ML estimates for materials that may not exist (not first-principles results).

compound & theory & remark & Young's modulus of elasticity [GPa] \\
\hline
non-crystalline In$_{8}$Ge$_{5}$As$_{10}$Te$_{77}$ (at.%) & ML-r²SCAN+rVV10 & a learned potential made the glass & 20.4 \\
a-Co$_{76}$Mo$_{8}$B$_{16}$ (at.%) & ML-r²SCAN & a learned potential made the glass; the modulus is about 15% above a fully relaxed glass's & 175 \\
amorphous Ta59Hf34Zr7 oxide & ML-r²SCAN+rVV10 & a learned potential made the glass & 110 \\
non-crystalline ZrO$_{2}$–Bi$_{2}$O$_{3}$ (77.3 mol% ZrO$_{2}$, 22.7 mol% Bi$_{2}$O$_{3}$) & ML-r²SCAN+rVV10 & a learned potential made the glass & 92 \\
amorphous Fe77Si13B10 & ML-r²SCAN & a learned potential made the glass; the modulus is about 15% above a fully relaxed glass's & 161 \\
non-crystalline Ga$_{24}$In$_{13}$Te$_{21}$Se$_{42}$ (at.%) & ML-r²SCAN+rVV10 & a learned potential made the glass & 30.7 \\
a-Co$_{73}$Zn$_{17}$Ba$_{10}$ (at.%) & ML-r²SCAN & a learned potential made the glass; the modulus is about 15% above a fully relaxed glass's & 76 \\
amorphous Fe62Si18B12Zr8 & ML-r²SCAN & a learned potential made the glass; the modulus is about 15% above a fully relaxed glass's & 158 \\
non-crystalline SiO$_{2}$–B$_{2}$O$_{3}$–ZrO$_{2}$ (58.5 mol% SiO$_{2}$, 22 mol% B$_{2}$O$_{3}$, 19.5 mol% ZrO$_{2}$) & ML-r²SCAN+rVV10 & a learned potential made the glass & 52.1 \\
non-crystalline HfO$_{2}$–La$_{2}$O$_{3}$–SiO$_{2}$ (64 mol% HfO$_{2}$, 14.3 mol% La$_{2}$O$_{3}$, 21.7 mol% SiO$_{2}$) & ML-r²SCAN+rVV10 & a learned potential made the glass & 109 \\
non-crystalline Zr$_{50}$N$_{50}$ & ML-r²SCAN & a learned potential made the glass; the modulus is about 15% above a fully relaxed glass's & 184 \\
non-crystalline ZrO$_{2}$–ZnO–In$_{2}$O$_{3}$ (51.1 mol% ZrO$_{2}$, 37.8 mol% ZnO, 11.1 mol% In$_{2}$O$_{3}$) & ML-r²SCAN+rVV10 & a learned potential made the glass & 117 \\
a-Co$_{47}$Fe$_{26}$Zr$_{9}$B$_{18}$ (at.%) & ML-r²SCAN & a learned potential made the glass; the modulus is about 15% above a fully relaxed glass's & 163 \\
a-Fe$_{39}$Co$_{39}$B$_{22}$ (at.%) & ML-r²SCAN & a learned potential made the glass; the modulus is about 15% above a fully relaxed glass's & 184 \\
amorphous Mo52Ge23Ta19Nb6 oxide & ML-r²SCAN+rVV10 & a learned potential made the glass & 49.2 \\
a-Co$_{71}$Zr$_{19}$B$_{10}$ (at.%) & ML-r²SCAN & a learned potential made the glass; the modulus is about 15% above a fully relaxed glass's & 139 \\
amorphous Pb17Sb15Te68 & ML-r²SCAN+rVV10 & a learned potential made the glass & 21.5 \\
amorphous Fe73Mo17Co10 & ML-r²SCAN & a learned potential made the glass; the modulus is about 15% above a fully relaxed glass's & 154 \\
non-crystalline Zr$_{0.53}$La$_{0.47}$O$_{1.24}$N$_{0.35}$ & ML-r²SCAN+rVV10 & a learned potential made the glass & 102 \\
non-crystalline Ta$_{2}$O$_{5}$–BaO–Al$_{2}$O$_{3}$ (54.2 mol% Ta$_{2}$O$_{5}$, 30.5 mol% BaO, 15.3 mol% Al$_{2}$O$_{3}$) & ML-r²SCAN+rVV10 & a learned potential made the glass & 80 \\
a-Co$_{57}$Hf$_{6}$Si$_{37}$ (at.%) & ML-r²SCAN & a learned potential made the glass; the modulus is about 15% above a fully relaxed glass's & 189 \\
a-Ag$_{80}$Sb$_{20}$ & ML-r²SCAN+rVV10 & a learned potential made the glass & 49.9 \\
amorphous Si83Ca17 oxynitride with 49% N & ML-r²SCAN+rVV10 & a learned potential made the glass & 134 \\
amorphous Ag43Se34Te23 & ML-r²SCAN+rVV10 & a learned potential made the glass & 33.0 \\
a-Ni$_{66}$Fe$_{34}$ (at.%) & ML-r²SCAN & a learned potential made the glass; the modulus is about 15% above a fully relaxed glass's & 137 \\
non-crystalline In$_{10}$Sb$_{28}$Se$_{19}$S$_{43}$ (at.%) & ML-r²SCAN+rVV10 & a learned potential made the glass & 24.4 \\
non-crystalline SnO$_{2}$–ZnO–Ga$_{2}$O$_{3}$ (92.4 mol% SnO$_{2}$, 6.1 mol% ZnO, 1.5 mol% Ga$_{2}$O$_{3}$) & ML-r²SCAN+rVV10 & a learned potential made the glass & 127 \\
non-crystalline Zr$_{27}$Si$_{21}$O$_{13}$H$_{39}$ (at.%, ρ = 1.873 g/cm³) & ML-r²SCAN+rVV10 & a learned potential made the glass & 85 \\
non-crystalline Al$_{72}$Si$_{7}$Se$_{8}$S$_{13}$ (at.%) & ML-r²SCAN+rVV10 & a learned potential made the glass & 77 \\
amorphous Sn63Zn29Ag8 oxide & ML-r²SCAN+rVV10 & a learned potential made the glass & 115 \\
non-crystalline C$_{50}$Si$_{50}$ (ρ = 2.253 g/cm³) & ML-r²SCAN+rVV10 & a learned potential made the glass & 179 \\
amorphous Si93Hf7 oxynitride with 58% N & ML-r²SCAN+rVV10 & a learned potential made the glass & 177 \\